Estimates for ideal, clean interfaces

Compound  Theory  Remark  Interfacial work of separation [J/m^2]
Fm-3m Au(110) on P21/c Sr2B2O5(001)  surrogate r²SCAN+rVV10  this method failed a lab check: work of separation  0.7
FeCo(110) grown on BaBiO3(111)  surrogate r²SCAN+rVV10  this method failed a lab check: work of separation  2.8
Fm-3m TiC(100) on P63/mmc TiSe(10-10)  surrogate r²SCAN+rVV10  -  1
Pd13Te3(100) grown on TaIr3(100)  surrogate r²SCAN+rVV10  -  4.9
P63/mmc Ru(0001) on P63/mmc Mo2GaC(0001)  surrogate r²SCAN+rVV10  -  5.7
Sm(0001) grown on VIr3(111)  surrogate r²SCAN+rVV10  -  4
Mg(0001) grown on La2SiO5(010)  surrogate r²SCAN+rVV10  this method failed a lab check: work of separation  0.8
FePt(101) grown on Pd(100)  surrogate r²SCAN+rVV10  -  3.8
ZnSe(110) grown on Bi4Si3O12(110)  surrogate r²SCAN+rVV10  -  0.4
WC(10-10) grown on Ni3S2(10-11)  surrogate r²SCAN+rVV10  -  2.4
I4/mmm WSi2(001) on Pm-3m HoTl(110)  surrogate r²SCAN+rVV10  -  2.8
CaSO4(100) grown on Li2S(111)  surrogate r²SCAN+rVV10  -  0.4
SrSnO3(010) grown on PbS(100)  surrogate r²SCAN+rVV10  -  1.8
Zr3Al3C5(0001) grown on Mn2Au(103)  surrogate r²SCAN+rVV10  -  2.5
YSe(100) grown on Au(100)  surrogate r²SCAN+rVV10  -  2.3
Ti(0001) grown on YCu5(10-10)  surrogate r²SCAN+rVV10  -  3.6
LaS(100) grown on CuGaO2(01-12)  surrogate r²SCAN+rVV10  this method failed a lab check: work of separation  1.1
Al(111) on MoC(10−10) (tungsten carbide structure)  surrogate r²SCAN+rVV10  this method has passed no lab check, and failed one on pairs that react  3.4
Co2MnSn(111) grown on ErMg(110)  surrogate r²SCAN+rVV10  -  3.6
hexagonal C(0001) grown on Ti3B4(001)  surrogate r²SCAN+rVV10  -  1.8
Na(110) on NbN(110) (rock salt type)  surrogate r²SCAN+rVV10  this method has passed no lab check, and failed one on pairs that react  1.6
Fm-3m HfB12(111) on F-43m CdTe(111)B  surrogate r²SCAN+rVV10  this method failed a lab check: work of separation  1.1
Pa-3 MgSe2(100) on Cmcm InBr(010)  surrogate r²SCAN+rVV10  -  0.4
SrHg(100) grown on LaInO3(100)  surrogate r²SCAN+rVV10  this method failed a lab check: work of separation  1.8